Q: What does ML-r2SCAN meta-GGA give for orthorhombic Sr6Co2As (#58)?
A: The DOS(E_F) is 0.403 per eV per atom.